These calculated values have been blurred a little, so none is exact

Calculations on interstitial argon (Arᵢ) diffusion in zinc-blende AlAs (neutral) with approximate DFT-r2SCAN yield an energy barrier for three-dimensional migration of 1.2 eV.
With approximate DFT-HSE06, we obtain for interstitial vanadium diffusion in fluorite-type CaF₂ (+2 charge state, unpaired electrons: 3) (remark: r2SCAN's barrier changed by -0.35 eV from the smaller supercell to the larger, so it may not be converged in the cell's size) an energy barrier for three-dimensional migration of 2.19 eV.
Calculations on interstitial tantalum (Taᵢ) diffusion in θ-Al₂O₃ (+2 charge state, unpaired electrons: 1) with approximate DFT-r2SCAN yield a migration barrier along [0 0 1] of 1.39 eV.
Calculations on interstitial ruthenium (Ruᵢ) diffusion in tetragonal TiSrO₃ (+4 charge state, unpaired electrons: 2) with approximate DFT-HSE06 (remark: The search reached its limit of time before it had tried every likely hop, so a lower path is likelier than usual; The test that the top is a first-order saddle didn't settle) yield an energy barrier for three-dimensional migration of 0.55 eV.
With approximate DFT-r2SCAN, we obtain for interstitial antimony (Sbᵢ) diffusion in zinc-blende BN (-1 charge state) an energy barrier for three-dimensional migration of 5.5 eV.
With approximate DFT-r2SCAN, we obtain for interstitial tantalum (Taᵢ) diffusion in rutile SnO₂ (+3 charge state) (remark: At the lowest form or the saddle a carrier is only weakly bound, and spreads over much of the supercell) a migration barrier in the (0 0 1) plane of 2.3 eV.
Calculations on interstitial sodium (Naᵢ) diffusion in bulk 2H-WSe₂ (+1 charge state) with approximate DFT-HSE06 (remark: r2SCAN's barrier changed by -0.11 eV from the smaller supercell to the larger, so it may not be converged in the cell's size) yield a migration barrier in the (0 0 1) plane of 1.04 eV.
Calculations on interstitial arsenic (Asᵢ) diffusion in ordered ferroelectric ZrHfO₄ (-1 charge state) with approximate DFT-r2SCAN yield a migration barrier along [0 0 1] of 0.71 eV.
Calculations on C migration by the interstitial mechanism in YOF [R-3m] (rhombohedral, charge -2) with approximate DFT-r2SCAN (remark: At the highest saddle the closed shell isn't the lowest electronic state) yield a migration barrier in the (0 0 1) plane of 2.27 eV.
Calculations on interstitial bromine (Brᵢ) diffusion in 3C-SiC (+1 charge state) with approximate DFT-r2SCAN (remark: r2SCAN's barrier changed by -0.31 eV from the smaller supercell to the larger, so it may not be converged in the cell's size; In r2SCAN a form with the displaced host atom further from the guest, or the host further rearranged, lies up to 0.4 eV below the lowest compact form) yield an energy barrier for three-dimensional migration of 1.58 eV.
Calculations on Te migration by the vacancy mechanism in C [Fd-3m] (diamond-cubic, on C's site, paired with a vacancy of C, charge 0) with approximate DFT-r2SCAN (remark: r2SCAN's barrier changed by -0.51 eV from the smaller supercell to the larger, so it may not be converged in the cell's size) yield an energy barrier for three-dimensional migration of 10.42 eV.
With approximate DFT-r2SCAN, we obtain for interstitial aluminum (Alᵢ) diffusion in zinc-blende BAs (+3 charge state) an energy barrier for three-dimensional migration of 1.61 eV.
Calculations on interstitial iron (Feᵢ) diffusion in α-quartz GeO₂ (+2 charge state, unpaired electrons: 4) with approximate DFT-r2SCAN yield a migration barrier along [0 0 1] of 0.48 eV.
With approximate DFT-r2SCAN, we obtain for interstitial sulfur (Sᵢ) diffusion in bixbyite Y₂O₃ (-2 charge state) (remark: In r2SCAN a form with the displaced host atom further from the guest, or the host further rearranged, lies up to 1.1 eV below the lowest compact form) an energy barrier for three-dimensional migration of 1.88 eV.
Calculations on interstitial chromium (Crᵢ) diffusion in wurtzite AlN (neutral) with approximate DFT-r2SCAN (remark: At the highest saddle the closed shell isn't the lowest electronic state; If the spin changes on the way, to 4 unpaired electrons, the barrier in r2SCAN could be as low as 1.31 eV; If the spin changes on the way, to 4 unpaired electrons, the barrier in HSE06 could be as low as 1.23 eV; If the spin changes on the way, to 2 unpaired electrons, the barrier in r2SCAN in the smaller cell could be as low as 1.58 eV) yield a migration barrier in the (0 0 1) plane of 2.52 eV.
With approximate DFT-r2SCAN, we obtain for V_{As}-mediated Se_{As} diffusion in ordered zinc-blende GaInAs₂ (+2 charge state) (remark: The guest and the vacancy have formal charges of one sign, so they may repel, and be kept together only by the definition) a migration barrier in the (0 0 1) plane of 2.1 eV.
Calculations on W migration by the vacancy mechanism in HfO2 [Pca21] (polar orthorhombic, on Hf's site, paired with a vacancy of Hf, charge -2) with approximate DFT-HSE06 yield a migration barrier along [1 0 0] of 3.03 eV.
With approximate DFT-r2SCAN, we obtain for Ar migration by the interstitial mechanism in LiTaO3 [R3c] (rhombohedral, charge 0) an energy barrier for three-dimensional migration of 2.12 eV.
With approximate DFT-r2SCAN, we obtain for V_{Ti}-mediated Mo_{Ti} diffusion in rock-salt TiN (remark: The test that the top is a first-order saddle didn't settle) an energy barrier for three-dimensional migration of 4.32 eV.
Calculations on interstitial gold (Auᵢ) diffusion in monoclinic ZrO₂ (+3 charge state) with approximate DFT-HSE06 yield a migration barrier in the (1 0 0) plane of 3.68 eV.
Calculations on interstitial silver (Agᵢ) diffusion in β-Si₃N₄ (+1 charge state) with approximate DFT-r2SCAN yield a migration barrier along [0 0 1] of 0.06 eV.